ML estimates for known or invented materials (not calculations)

an ML model of a dielectric-dependent hybrid + spin-orbit coupling run on NaSbO₃/CaHf₀.₂₅Sn₀.₇₅O₃ heterojunction, coherently strained to (001)-oriented SrTiO₃ (remark: this method failed a lab check) finished: conduction band step from NaSbO₃ to CaHf₀.₂₅Sn₀.₇₅O₃ = 2.68 eV
an ML model of a dielectric-dependent hybrid + spin-orbit coupling run on Ca0.5Pb0.5HfO3/PbSnO3 on Ba0.5Pb0.5SnO3(001) (remark: this method failed a lab check) finished: conduction band step from Ca₀.₅Pb₀.₅HfO₃ to PbSnO₃ = -1.88 eV
an ML model of a dielectric-dependent hybrid + spin-orbit coupling run on CaHf0.25Sn0.75O3/SrSnO3 on NdScO3(001) (remark: this method failed a lab check) finished: conduction band step from CaHf₀.₂₅Sn₀.₇₅O₃ to SrSnO₃ = -1.09 eV
an ML model of a dielectric-dependent hybrid + spin-orbit coupling run on AgTa0.25Sb0.75O3/PbSn0.25Ti0.75O3 on SrTiO3(001) (remark: this method failed a lab check) finished: conduction band step from AgTa₀.₂₅Sb₀.₇₅O₃ to PbSn₀.₂₅Ti₀.₇₅O₃ = 0.84 eV